{"compound": "monoclinic SnAg3Ca2Br9", "space_group": "#5", "method": "ML-r2SCAN", "estimated Eg [eV]": 2.66}
{"compound": "tetragonal W3Ta2Ti(1 1 0)", "space_group": "#123", "method": "ML-r2SCAN", "surface energy per unit area [J m-2]": 2.88}
{"compound": "amorphous Fe0.71Zn0.29", "method": "ML-r2SCAN", "remark": "a learned potential made the glass", "formation energy [eV atom⁻¹]": 0.11}
{"compound": "tetragonal In2IrSr(1 0 1)", "space_group": "#129", "method": "ML-RPBE", "*CO adsorption energy ΔE from RPBE [eV]": -1.68}